| Crystal | Symmetry | Method | Result |
|---|---|---|---|
| triclinic Mg$_{16}$Ti$_9$Tc$_6$PdO$_{48}$ | P1 | ML-r²SCAN | high-frequency dielectric constant 5.41 |
| LiTiH15C39O8F16 | C2/c | ML-r2SCAN and r2SCAN+rVV10 | high-frequency dielectric constant 2.88 |
| tetragonal Ba$_2$Ca$_2$As$_2$O | I4/mmm | ML-HSE06 | high-frequency dielectric constant 7.07 |
| KNaCdO2 | C2/c | ML-r²SCAN | high-frequency dielectric constant 3.46 |
| orthorhombic K3TbGe3O8(OH)2 | Pnma | ML-HSE06 | high-frequency dielectric constant 2.59 |
| orthorhombic Sr$_4$AlGa$_3$Ge$_4$N$_{12}$ | Pmn2$_1$ | ML-r²SCAN | high-frequency dielectric constant ε$_∞$ (r2SCAN) 5.06 |
| orthorhombic potassium niobate | Pna2$_1$ | ML-r²SCAN | high-frequency dielectric constant ε$_∞$ (r2SCAN) 4.64 |
| triclinic BaGa3AlThN6 | P1 | ML-GGA-PBEsol | high-frequency dielectric constant 6.58 |
| monoclinic Ag$_3$RhF$_6$ | C2/m | ML-HSE06 | high-frequency dielectric constant 3.12 |
| orthorhombic NaCaAsO$_4$ | Cmcm | ML-r²SCAN | high-frequency dielectric constant 2.80 |
| cubic Mg$_6$Sn$_2$NF | Fm$\bar{3}$m | ML-r²SCAN | high-frequency dielectric constant 16.4 |
| cubic TlSrHfSbO$_6$ | F$\bar{4}$3m | ML-B3LYP | high-frequency dielectric constant 4.43 |